Surrogate-model predictions for real and hypothetical materials (not simulated directly)

Calculations on the neutral Va_O defect in NaLaTa₂O₇ [No. 91] (oxygen-rich environment) with ML-r²SCAN yield a formation enthalpy of 6.00 eV.
With ML-r²SCAN, we obtain for a neutral O vacancy in Bi7Ta3O18 [P1] (O-rich) a formation enthalpy of 3.34 eV.